Estimates, from a fitted model

material=ZrNiC, property=ML-estimated Debye temperature, value=410 kelvin
Ni3LaP has an ML-estimated Debye temperature θ_D of 310 kelvins at room temperature.
It is well established that the ML-estimated Debye temperature of Mn5Cu is 324 kelvin.
Right, the ML-estimated Debye temperature of Pt0.3Pd0.7Te2 is 258 K.
As a reference point, Ba0.7Ca0.3Si has an ML-estimated Debye temperature of 278 kelvin.
The material of interest, CaB2Ir3, has an ML-estimated Debye temperature of 332 kelvin.
The ML-estimated Debye temperature exhibited by PRh3Y is 376 K.